Machine-learning estimates, not calculations

| Formula | Functional | Ideal work of separation (W_sep) [J m-2] |
|---|---|---|
| P4/mmm MnIr(110) on Pm-3m ErMg(111) | ML-predicted r²SCAN+rVV10 | 3.35 |